Formula & Symmetry & Method & Estimated energy band gap [eV] \\
\hline
SnRbPdGe$_2$ & Pmma & ML-r2SCAN+rVV10 & 0.00 \\